Surrogate-model predictions

| compound | theory | work per unit area to separate the interface into two free surfaces [J m-2] |
|---|---|---|
| hexagonal CdS (0001)A covered by rhombohedral Sr2NI (0001) | surrogate r²SCAN+rVV10 | 1.05 |